Machine-learning estimates, not calculations

With estimated HSE06, we obtain for a N interstitial defect adjacent to the Hf vacancy in monoclinic HfO2 a binding energy (positive if they attract) (Fermi level at the conduction band's bottom) of -1.14 eV.
Calculations on Au_i migration in zinc-blende ZnSe (q=-1) with ML-HSE06 yield a migration barrier of 0.8 eV.
With ML-predicted HSE06, we obtain for Zr-site Li adjacent to Zr-site Ca in monoclinic ZrO2 (remark: shallow levels aren't counted) a transition level below conduction band (-3/-5) of 2.8 eV.
Calculations on Ge-site Ca adjacent to Ge-site As in rutile GeO2 [P4_2/mnm, #136] with ML-HSE06 yield a binding energy (positive if they attract) (As_Ge(+1) + Ca_Ge(+1) → As_Ge–Ca_Ge(+2)) of 0.22 eV.
Calculations on Be-site Ga adjacent to Be-site Cd in bromellite (BeO) with ML-predicted HSE06 yield a binding energy (positive if they attract) (Cd_Be(-2) + Ga_Be(-3) → Cd_Be–Ga_Be(-5)) of -1.03 eV.
Calculations on In-site Ca adjacent to O-site C in bixbyite In2O3 [Ia-3, #206] with ML-HSE06 yield a binding energy (positive if they attract) (Fermi level at the conduction band's bottom) of 1.18 eV.
With surrogate HSE06, we obtain for a N interstitial defect adjacent to O-site Se in α-quartz SiO2 [P3_221, #154] (remark: shallow levels aren't counted) a transition level above valence band (0/-1) of 4.25 eV.
Calculations on a Fe interstitial defect adjacent to O-site F in alpha-Al2O3 with surrogate HSE06 yield a binding energy (positive if they attract) (F_O(-1) + Fe_i(0) → F_O–Fe_i(-1)) of 1.42 eV.
Calculations on an O interstitial defect adjacent to Ge-site Na in zinc-blende Si0.5Ge0.5 (modeled as an ordered alloy) with estimated HSE06 (remark: shallow levels aren't counted) yield a transition level above valence band (+1/0) of 0.18 eV.
With ML-estimated HSE06, we obtain for a Be interstitial defect adjacent to Ti-site Zn in anatase TiO2 [I4_1/amd, #141] (remark: shallow levels aren't counted) a transition level below conduction band (+3/+2) of 3.15 eV.
Calculations on Pd_i migration in rutile SnO2 (q=0) with surrogate r2SCAN yield a migration barrier of 0.34 eV.
Calculations on a Mn interstitial defect adjacent to a S substitutional in diamond-cubic Ge [Fd-3m, #227] with ML-HSE06 yield a binding energy (positive if they attract) (S_Ge(0) + Mn_i(+1) → S_Ge–Mn_i(+1)) of 1.44 eV.
With ML-estimated HSE06, we obtain for a C interstitial defect adjacent to an Ag substitutional in Si-I a binding energy (positive if they attract) (between neutral defects) of 1.44 eV.
With ML-predicted HSE06, we obtain for Zn-site Li adjacent to Zn-site Ca in wurtzite ZnO a binding energy (positive if they attract) (between neutral defects) of 0.18 eV.
Calculations on a H interstitial defect adjacent to Si-site As in sinoite (Si2N2O) with surrogate HSE06 yield a binding energy (positive if they attract) (Fermi level at the conduction band's bottom) of -0.58 eV.
With surrogate HSE06, we obtain for Ta_i migration in 4H-SiC (q=+2) a migration barrier of 2.33 eV.
Calculations on Si-site Zn adjacent to Si on the N site in beta-Si3N4 with ML-predicted HSE06 yield a binding energy (positive if they attract) (Fermi level at the conduction band's bottom) of -0.72 eV.
Calculations on interstitial Cr next to interstitial Ni in wurtzite AlN [P63mc] with estimated HSE06 yield a binding energy (positive if they attract) (between neutral defects) of 0.71 eV.
With ML-HSE06, we obtain for B-site Sn adjacent to N on the B site in h-BN [P6_3/mmc, #194] a binding energy (positive if they attract) (Fermi level at the valence band's top) of -0.57 eV.
With ML-r2SCAN, we obtain for V_Ru-mediated P_Ru diffusion in hcp Ru a migration barrier of 1.77 eV.
Calculations on vacancy-assisted diffusion of substitutional nitrogen on silver sites in elemental silver with ML-estimated r2SCAN yield a migration barrier of 0.68 eV.
Calculations on Lu on Hf's site next to W on Si's site in HfSiO4 [I41/amd] with estimated HSE06 yield a binding energy (positive if they attract) (Lu_Hf(-1) + W_Si(+2) → Lu_Hf–W_Si(+1)) of 0.75 eV.
Calculations on Sn-site Y adjacent to Sn-site Be in romarchite (SnO) with ML-HSE06 yield a binding energy (positive if they attract) (Be_Sn(-2) + Y_Sn(+1) → Be_Sn–Y_Sn(-1)) of 0.78 eV.
Calculations on Ru_i migration in rhombohedral LiTaO3 (q=+3) with estimated HSE06 yield a migration barrier of 2.67 eV.